Surrogate-model predictions

When Se on O's site next to Si on O's site in monoclinic HfO2 (P21/c) is calculated with surrogate DFT-HSE06, the binding energy (positive if they attract) (Se_O(0) + Si_O(+6) → Se_O–Si_O(+6)) is 1.6 eV.
When the P(O)-Ta(Al) associate in α-Al₂O₃ is calculated with ML-predicted DFT-HSE06 (remark: shallow levels aren't counted), the transition level below conduction band (+2/+1) is 5.88 eV.
We ran ML-estimated DFT-r2SCAN on migration of the O(C)–V(C) pair in 3C-SiC (neutral) and found that its migration barrier is 4.16 eV.